Rough figures, taken from calculations and perturbed at random

wurtzite AlN [P63mc], O on N's site next to a vacancy of Al by approximate HSE (remark: v_Al can rearrange into a lower defect) => pair binding energy (positive means attraction) for neutral pair from neutral constituents 5.64 eV
titanium dioxide [No. 136], W_{i} diffusion, rutile, net charge +6 by approximate r²SCAN => migration energy in the (0 0 1) plane 1.63 eV
monoclinic gallium oxide, defect pair of a native O interstitial and Ge incorporated on the Ga sublattice by approximate HSE => pair binding energy (positive means attraction) for neutral pair from neutral constituents 1.4 eV
HfZrO4 [Pc], Si on Hf's site next to Si on Hf's site, an ordered alloy by approximate HSE => pair binding energy (positive means attraction) for (Si_{Hf}-Si_{Hf})[0] from Si_{Hf}[0] + Si_{Hf}[0] 1.11 eV
diamond cubic silicon, defect pair of the C interstitial and a substitutional Al atom by approximate HSE (remark: Al_Si–C_i(+1) can rearrange into a lower defect; Al_Si–C_i can rearrange into a lower defect) => (+1/0) CTL below the CBM 0.86 eV
h-boron nitride, defect pair of a vacant B site and O incorporated on the N sublattice by approximate HSE => (-1/-2) CTL above the VBM 3.67 eV
baddeleyite-type hafnium oxide, defect pair of the Li interstitial and N incorporated on the O sublattice by approximate HSE => pair binding energy (positive means attraction) for (N_{O}-Li_{i})[0] from N_{O}[-1] + Li_{i}[+1] 0.37 eV
monoclinic zirconia [No. 14], defect pair of Y incorporated on the Zr sublattice and N incorporated on the O sublattice by approximate HSE (remark: N_O–Y_Zr(+6) has rearranged away from the named sites; the host may rearrange around N_O–Y_Zr(+6); N_O–Y_Zr(+6) may not be converged; the host may rearrange around Y_Zr(+1)) => pair binding energy (positive means attraction) for (N_{O}-Y_{Zr})[+6] from N_{O}[+5] + Y_{Zr}[+1] 0.88 eV
zirconium silicate [No. 141], La incorporated on the Zr sublattice by approximate HSE => (+1/0) CTL above the VBM 0.08 eV
IGZO [No. 10], defect pair of a vacant Ga site and Sn incorporated on the In sublattice, ordered alloy by approximate HSE (remark: the host may rearrange around Sn_In–v_Ga(+1); the host may rearrange around v_Ga(0); v_Ga can rearrange into a lower defect) => pair binding energy (positive means attraction) for (Sn_{In}-Vac_{Ga})[+1] from Sn_{In}[+1] + Vac_{Ga}[0] -0.21 eV
wurtzite zinc oxide [No. 186], defect pair of N incorporated on the O sublattice and Cu incorporated on the Zn sublattice by approximate HSE => (+2/0) CTL above the VBM 0.49 eV
rhombohedral lanthanum aluminate [No. 167], defect pair of the H interstitial and F incorporated on the O sublattice by approximate HSE => pair binding energy (positive means attraction) for neutral pair from neutral constituents 3.25 eV
diamond-cubic germanium, defect pair of the O interstitial and a monovacancy by approximate HSE => pair binding energy (positive means attraction) for (Vac_{Ge}-O_{i})[-1] from Vac_{Ge}[-1] + O_{i}[0] 1.37 eV
zinc-blende Si0.5Ge0.5 [No. 216], defect pair of the O interstitial and a vacant Si site, ordered alloy by approximate HSE (remark: v_Si–O_i(0) can rearrange into a lower defect; at or just beyond a band edge in HSE06) => (+1/0) CTL above the VBM 0.03 eV
alumina [No. 12], Si_{i} diffusion, θ-phase, net charge +4 by approximate r²SCAN (remark: In r2SCAN a form with the displaced host atom further from the guest, or the host further rearranged, lies up to 0.2 eV below the lowest compact form) => migration energy along [0 1 0] 1.46 eV
cubic yttrium oxide, defect pair of a vacant O site and Si incorporated on the Y sublattice by approximate HSE => (+2/+1) CTL above the VBM 3.73 eV
WS2 [P63/mmc], Ni migration by the interstitial mechanism, bulk 2H, charge 0 by approximate r²SCAN => migration energy in the (0 0 1) plane 0.77 eV
zinc-blende gallium arsenide [No. 216], defect pair of C incorporated on the As sublattice and Be incorporated on the Ga sublattice by approximate HSE => pair binding energy (positive means attraction) for n-type limit, EF = Ec -0.07 eV
4H-silicon carbide, defect pair of Sc incorporated on the Si sublattice and As incorporated on the Si sublattice by approximate HSE => pair binding energy (positive means attraction) for neutral pair from neutral constituents 2.99 eV
zinc-blende gallium phosphide, vacant Ga site by approximate HSE (remark: v_Ga can rearrange into a lower defect) => (0/-1) CTL above the VBM 0.09 eV
beryllium oxide [No. 186], Zn_{i} diffusion, wurtzite, net charge 0 by approximate r²SCAN => migration energy in the (0 0 1) plane 0.54 eV
beta-silicon nitride [No. 176], defect pair of Hf incorporated on the Si sublattice and C incorporated on the N sublattice by approximate HSE => pair binding energy (positive means attraction) for (C_{N}-Hf_{Si})[0] from C_{N}[0] + Hf_{Si}[0] -0.26 eV
hexagonal gallium nitride, defect pair of a vacant N site and Fe incorporated on the Ga sublattice by approximate HSE => pair binding energy (positive means attraction) for n-type limit, EF = Ec 1.95 eV
strontium titanate [No. 140], vacancy-mediated Cl diffusion on the O sublattice, tetragonal, triply positive by approximate HSE (remark: The guest and the vacancy have formal charges of one sign, so they may repel, and be kept together only by the definition) => migration barrier in all three dimensions 0.93 eV